SrTaC2O6 (space group Pnma, no. 62)
functional: ML-r²SCAN
lower limit of lattice thermal conductivity: 1.0 W m⁻¹ K⁻¹

LaLiNi4Sn2 (space group Cmmm, no. 65)
functional: ML-r²SCAN
remark: probably metallic, and in good metals electrons carry most of the heat
lower limit of lattice thermal conductivity: 0.74 W m⁻¹ K⁻¹

C5H9ZnClN2S3 (space group P-1, no. 2)
functional: ML-r²SCAN+rVV10
lower limit of lattice thermal conductivity: 0.74 W m⁻¹ K⁻¹

Y2Zr9Te5Rh3 (space group P312, no. 149)
functional: ML-r²SCAN
remark: probably metallic, and in good metals electrons carry most of the heat
lower limit of lattice thermal conductivity: 0.66 W m⁻¹ K⁻¹

BaLaHfMnGaSi (space group P4/nmm)
functional: ML-r²SCAN
remark: probably metallic, and in good metals electrons carry most of the heat
lower limit of lattice thermal conductivity: 0.50 W m⁻¹ K⁻¹

Ba3InZnSi2 (space group Imm2, no. 44)
functional: ML-r²SCAN
remark: probably metallic, and in good metals electrons carry most of the heat
lower limit of lattice thermal conductivity: 0.43 W m⁻¹ K⁻¹

Hf3TaAl8 (space group R3m, no. 160)
functional: ML-r²SCAN
remark: probably metallic, and in good metals electrons carry most of the heat
lower limit of lattice thermal conductivity: 1.1 W m⁻¹ K⁻¹

CaPb2 (space group Cmcm)
functional: ML-r²SCAN
remark: probably metallic, and in good metals electrons carry most of the heat
lower limit of lattice thermal conductivity: 0.32 W m⁻¹ K⁻¹

CaVCoAs2 (space group I-4m2)
functional: ML-r²SCAN
remark: probably metallic, and in good metals electrons carry most of the heat
lower limit of lattice thermal conductivity: 0.66 W m⁻¹ K⁻¹

Ba6La4Ni3Ge10Ir2 (space group P1, no. 1)
functional: ML-r²SCAN
remark: probably metallic, and in good metals electrons carry most of the heat
lower limit of lattice thermal conductivity: 0.47 W m⁻¹ K⁻¹

Y3Au5 (space group P-62m, no. 189)
functional: ML-r²SCAN
remark: probably metallic, and in good metals electrons carry most of the heat
lower limit of lattice thermal conductivity: 0.47 W m⁻¹ K⁻¹

ordered LaNiIn0.5Al0.5 (space group Cm, no. 8)
functional: ML-r²SCAN
remark: probably metallic, and in good metals electrons carry most of the heat
lower limit of lattice thermal conductivity: 0.57 W m⁻¹ K⁻¹

Y3Bi2Se (space group P-3m1, no. 164)
functional: ML-r²SCAN+rVV10
remark: probably metallic, and in good metals electrons carry most of the heat
lower limit of lattice thermal conductivity: 0.52 W m⁻¹ K⁻¹

Ca5Sn3O (space group I4/mcm, no. 140)
functional: ML-r²SCAN
remark: probably metallic, and in good metals electrons carry most of the heat
lower limit of lattice thermal conductivity: 0.61 W m⁻¹ K⁻¹

Bi6Te3W2Au6Se3 (space group I-4)
functional: ML-r²SCAN+rVV10
remark: probably metallic, and in good metals electrons carry most of the heat
lower limit of lattice thermal conductivity: 0.32 W m⁻¹ K⁻¹

Mg2ZrO4 (space group Cm, no. 8)
functional: ML-r²SCAN
lower limit of lattice thermal conductivity: 1.7 W m⁻¹ K⁻¹

Al3AsP3W6O26 (space group P2/c)
functional: ML-r²SCAN+U
lower limit of lattice thermal conductivity: 1.4 W m⁻¹ K⁻¹

SrV3(BCo3)4 (space group P1, no. 1)
functional: ML-r²SCAN+U
remark: probably metallic, and in good metals electrons carry most of the heat
lower limit of lattice thermal conductivity: 1.6 W m⁻¹ K⁻¹

MnInP2 (space group P21, no. 4)
functional: ML-r²SCAN
remark: probably metallic, and in good metals electrons carry most of the heat
lower limit of lattice thermal conductivity: 0.8 W m⁻¹ K⁻¹

IrSc6Bi2 (space group Amm2)
functional: ML-r²SCAN+rVV10
remark: probably metallic, and in good metals electrons carry most of the heat
lower limit of lattice thermal conductivity: 0.62 W m⁻¹ K⁻¹

La2FeGa3 (space group Pmm2, no. 25)
functional: ML-r²SCAN+rVV10
remark: probably metallic, and in good metals electrons carry most of the heat
lower limit of lattice thermal conductivity: 0.57 W m⁻¹ K⁻¹

Mg3Ga2Pt2 (space group Cmmm, no. 65)
functional: ML-r²SCAN
remark: probably metallic, and in good metals electrons carry most of the heat
lower limit of lattice thermal conductivity: 0.72 W m⁻¹ K⁻¹

Y8Zn4ReW3 (space group Pmm2, no. 25)
functional: ML-r²SCAN
remark: probably metallic, and in good metals electrons carry most of the heat
lower limit of lattice thermal conductivity: 0.58 W m⁻¹ K⁻¹

InRuGa2 (space group P4/mmm, no. 123)
functional: ML-r²SCAN
remark: probably metallic, and in good metals electrons carry most of the heat
lower limit of lattice thermal conductivity: 0.79 W m⁻¹ K⁻¹

CrBr3OF11 (space group C2221, no. 20)
functional: ML-r²SCAN+U
lower limit of lattice thermal conductivity: 0.54 W m⁻¹ K⁻¹

Sr4LaAmTa2O12 (space group Pmm2, no. 25)
functional: ML-r²SCAN
lower limit of lattice thermal conductivity: 1.0 W m⁻¹ K⁻¹

Au4Co2Pd3 (space group C2/m, no. 12)
functional: ML-r²SCAN
remark: probably metallic, and in good metals electrons carry most of the heat
lower limit of lattice thermal conductivity: 0.66 W m⁻¹ K⁻¹

Y6PdTe5 (space group C2/m, no. 12)
functional: ML-r²SCAN
remark: probably metallic, and in good metals electrons carry most of the heat
lower limit of lattice thermal conductivity: 0.51 W m⁻¹ K⁻¹

Ni5Ge (space group C2/m, no. 12)
functional: ML-r²SCAN
remark: probably metallic, and in good metals electrons carry most of the heat
lower limit of lattice thermal conductivity: 1.3 W m⁻¹ K⁻¹

La2SnO5 (space group P63/mmc, no. 194)
functional: ML-r²SCAN
lower limit of lattice thermal conductivity: 1.0 W m⁻¹ K⁻¹

Sr2CaY3Au4 (space group I4/mmm)
functional: ML-r²SCAN+rVV10
remark: probably metallic, and in good metals electrons carry most of the heat
lower limit of lattice thermal conductivity: 0.37 W m⁻¹ K⁻¹

Ba2LiTb2In2Bi16 (space group Fmmm, no. 69)
functional: ML-r²SCAN+rVV10
remark: probably metallic, and in good metals electrons carry most of the heat
lower limit of lattice thermal conductivity: 0.27 W m⁻¹ K⁻¹